A fitted model's guesses for known or invented materials.

RbK2CdH5 [I4/mcm] by ML-DFT-r2SCAN -> electron density of states mass 1.31 m_e
cryolite-type Na3NiF6 by ML-r2SCAN+U -> electron density of states mass 14.6 m_e